Estimates from a network trained on simulations for possibly hypothetical materials (not calculations)

indium arsenide/In$_{0.8125}$Al$_{0.1875}$As$_{0.75}$Sb$_{0.25}$, (001) orientation, at the in-plane lattice constant of GaSb / ML-HSE06 + spin-orbit coupling (remark: this method failed a lab check) / conduction-band edge of In$_{0.8125}$Al$_{0.1875}$As$_{0.75}$Sb$_{0.25}$ above that of InAs 0.3 eV
AlSb/ZnSe0.3125Te0.6875 on InAs0.625P0.375(001) / ML-HSE06 + spin-orbit coupling (remark: this method failed a lab check) / conduction-band edge of ZnSe$_{0.3125}$Te$_{0.6875}$ above that of AlSb -0.2 eV
GaAsSb (Sb content 87.5%)/Al$_{0.8125}$Ga$_{0.1875}$As$_{0.4375}$Sb$_{0.5625}$, (001) orientation, at the in-plane lattice constant of GaSb / ML-HSE06 + spin-orbit coupling (remark: this method failed a lab check) / conduction-band edge of Al$_{0.8125}$Ga$_{0.1875}$As$_{0.4375}$Sb$_{0.5625}$ above that of GaAs$_{0.125}$Sb$_{0.875}$ 0.4 eV
GaPSb (Sb content 43.75%)/indium arsenide, (001) orientation, at the in-plane lattice constant of GaAs / ML-HSE06 + spin-orbit coupling (remark: this method failed a lab check) / conduction-band edge of InAs above that of GaP$_{0.5625}$Sb$_{0.4375}$ -0.9 eV
In$_{0.5625}$Al$_{0.4375}$As$_{0.25}$P$_{0.75}$/GaAsP (P content 75%), (001) orientation, at the in-plane lattice constant of GaAs$_{0.375}$P$_{0.625}$ / ML-HSE06 + spin-orbit coupling (remark: this method failed a lab check) / conduction-band edge of GaAs$_{0.25}$P$_{0.75}$ above that of In$_{0.5625}$Al$_{0.4375}$As$_{0.25}$P$_{0.75}$ 0.3 eV
Al$_{0.8125}$Ga$_{0.1875}$As$_{0.6875}$P$_{0.3125}$/GaPSb (Sb content 25%), (110) orientation, at the in-plane lattice constant of Ge / ML-HSE06 + spin-orbit coupling (remark: this method failed a lab check) / conduction-band edge of GaP$_{0.75}$Sb$_{0.25}$ above that of Al$_{0.8125}$Ga$_{0.1875}$As$_{0.6875}$P$_{0.3125}$ 0.2 eV
Al$_{0.3125}$Ga$_{0.6875}$As$_{0.5625}$P$_{0.4375}$/InAlP (In content 25%), (001) orientation, at the in-plane lattice constant of AlAs$_{0.1875}$P$_{0.8125}$ / ML-HSE06 + spin-orbit coupling (remark: this method failed a lab check) / conduction-band edge of In$_{0.25}$Al$_{0.75}$P above that of Al$_{0.3125}$Ga$_{0.6875}$As$_{0.5625}$P$_{0.4375}$ -0.3 eV
In$_{0.375}$Ga$_{0.625}$P$_{0.375}$Sb$_{0.625}$/CdS$_{0.8125}$Se$_{0.0625}$Te$_{0.125}$, (001) orientation, at the in-plane lattice constant of GaAs / ML-HSE06 + spin-orbit coupling (remark: this method failed a lab check) / conduction-band edge of CdS$_{0.8125}$Se$_{0.0625}$Te$_{0.125}$ above that of In$_{0.375}$Ga$_{0.625}$P$_{0.375}$Sb$_{0.625}$ -0.5 eV